formula & space group & method & electrical resistivity at 300 K [uOhm cm] \\
\hline
Ta$_2$H & Pnnm & ML-r²SCAN & 15 \\
SnBeTb & P6$_3$/mmc & ML-r²SCAN & 21 \\